Estimates, from a fitted model

# ML-estimated lattice thermal conductivity [W/mK]; ML-estimated Debye temperature [kelvin]
La₀.₈₉Ru₃.₉₅Ni₀.₀₅Te₁₂.₀₂, 2.50 240
Ba₂CaAs₂, 1.06 197
Pd₃Ge₇Sn, 1.85 269
AuMgAs (F4̄3m), 1.63 206
Li0.6Ag0.4InSe2, 1.21 199
NiFeMn₂RbP₈, 6.9 456
CuIn₀.₅₂Al₀.₄₈Te₂, 4.26 210
RuGe₀.₂₅Sb₂Te₀.₇₅, 1.55 255
IrKTe₂ (I4̄2d), 3.25 193